Estimates, from a fitted model

compound | ML-estimated formation enthalpy [eV/atom]
InPt is -0.55
Tb2Y2TlPd10 is -0.84
K3Ge2Br7 is -1.29
Ce3FeO7 is -3.29
ZnS2O7 (zinc disulfate) is -1.56
Ti5Rh is -0.31
Sn7H9 is 0.15
CrN0.8245O0.1455 is -0.82
Gd2Al5 is -0.49
Sm0.5Gd0.5Rh2 is -0.70
Br6K2Pb is -1.28
tetragonal CeBrO (P4/nmm) is -3.29
Cs2MgPdCl6 is -1.83
Ba3Te2Cl2 is -2.40
KLi5Te3 is -1.20
Y2Lu3P5 is -1.74
Ag3Bi2SBr7 is -0.58
Mg2Ag is -0.14
Hf2Mg3ZrN6 is -1.66
Rb2NaCeCl6 is -2.44
K2RbCaTeBr9 is -1.49
Br3I3K3Tm is -1.88
B4Au5 is 0.21
Ta4Zn2SiO14 is -2.85